Estimates for ideal, clean interfaces

[ML-predicted r2SCAN+rVV10] NiGe(001) covered by β-W(100): work of separation W_sep = 3.97 J/m^2
[ML-predicted r2SCAN+rVV10] HfSiO₄(110) covered by NiF₂(100): work of separation W_sep = 1.97 J/m^2
[ML-predicted r2SCAN+rVV10] Cs₂HgO₂(001) covered by AlB2-type YSi₂(101̄0) (remark: this method failed a lab check: work of separation): work of separation W_sep = 0.36 J/m^2
[ML-predicted r2SCAN+rVV10] Hf(0001) covered by BaNbO₃(110): work of separation W_sep = 2.81 J/m^2
[ML-predicted r2SCAN+rVV10] Imm2 Cu2GeTe3(010) on I-42d ZnGeAs2(101) (remark: this method failed a lab check: work of separation): work of separation W_sep = 0.69 J/m^2
[ML-predicted r2SCAN+rVV10] hexagonal GaN(101̄0) covered by MnPd(110) (remark: this method failed a lab check: work of separation): work of separation W_sep = 2.2 J/m^2
[ML-predicted r2SCAN+rVV10] tetragonal MoO₂(001) covered by Ta₄N₅(001): work of separation W_sep = 2.99 J/m^2
[ML-predicted r2SCAN+rVV10] PtSe₂(0001) covered by TaB(001): work of separation W_sep = 1.63 J/m^2
[ML-predicted r2SCAN+rVV10] SiSe₂(010) covered by NiAl(110) (remark: this method failed a lab check: work of separation): work of separation W_sep = 0.35 J/m^2
[ML-predicted r2SCAN+rVV10] ZrIr₃(111) covered by NiAl(110): work of separation W_sep = 4.09 J/m^2
[ML-predicted r2SCAN+rVV10] Im-3m W(110) on P63/mmc NiSb(10-10): work of separation W_sep = 2.87 J/m^2
[ML-predicted r2SCAN+rVV10] YB₁₂(110) covered by NbPd₃(101): work of separation W_sep = 4.99 J/m^2
[ML-predicted r2SCAN+rVV10] Y₅Ge₃(0001) covered by Ta₄AlC₃(0001): work of separation W_sep = 3.29 J/m^2
[ML-predicted r2SCAN+rVV10] CaS(100) covered by Th₂N₂Te(102): work of separation W_sep = 0.84 J/m^2
[ML-predicted r2SCAN+rVV10] Pm-3m TbZn(110) on P63/mmc NiAs(10-11): work of separation W_sep = 2.92 J/m^2
[ML-predicted r2SCAN+rVV10] AgMg(110)/fluorite-structured SrF₂(110) (remark: this method failed a lab check: a work of adhesion's change between two substrates): work of separation W_sep = 0.54 J/m^2
[ML-predicted r2SCAN+rVV10] cubic ZrO₂(110) covered by Cs(110) (remark: this method failed a lab check: work of separation): work of separation W_sep = 0.53 J/m^2
[ML-predicted r2SCAN+rVV10] PtS(101) covered by BeO(101̄0): work of separation W_sep = 0.38 J/m^2
[ML-predicted r2SCAN+rVV10] Fe₃O₄(110) covered by NbO(110): work of separation W_sep = 4.17 J/m^2
[ML-predicted r2SCAN+rVV10] Pm-3m HoTl(111) on Pnma SnS(100) (remark: this method failed a lab check: work of separation): work of separation W_sep = 1.5 J/m^2
[ML-predicted r2SCAN+rVV10] TbMg(100) covered by MoN(101̄0): work of separation W_sep = 3.47 J/m^2
[ML-predicted r2SCAN+rVV10] ScGe₂(010) covered by Mo₂B(101): work of separation W_sep = 3.94 J/m^2
[ML-predicted r2SCAN+rVV10] Pd₃Te₂(110) covered by Be(0001): work of separation W_sep = 2.4 J/m^2
[ML-predicted r2SCAN+rVV10] P21212 Pd7Se4(100) on Cmcm MgTi2O5(110) (remark: this method failed a lab check: work of separation): work of separation W_sep = 0.97 J/m^2